Machine-learning estimates, not calculations

We ran estimated r2SCAN+rVV10 on the rhombohedral InSe (0001)/ZnSiO3 (100) interface and found that its interface separation energy is 0.4 J m⁻².